These calculated values have been blurred a little, so none is exact

crystal & system & theory & remark & result \\
\hline
monoclinic HfO2 & one Zr atom in place of a host Hf atom next to Sr at a site normally held by Hf & approximate HSE06 & the host may rearrange around Sr_Hf–Zr_Hf(+1) & E(+1/0) − E_VBM 0.41 eV \\
sapphire (Al2O3) & C_Al-C_Al pair & approximate HSE06 & the host may rearrange around C_Al–C_Al(0); C_Al–C_Al(0) may not be converged & 0/-2 charge-state transition energy above the VBM 5.22 eV \\
4H-SiC & Be in place of one Si atom next to P replacing a Si atom & approximate HSE06 & at or just beyond a band edge in HSE06 & ε(+1/0) above the valence band maximum -0.16 eV \\